Learned estimates of DFT results for known or invented materials

- C8H10N2O3 (space group Cc): ML-DFT-HSE06 predicted electronic band gap 3.71 eV
- FeP35N36 (space group P3m1): ML-DFT-HSE06 predicted electronic band gap 1.67 eV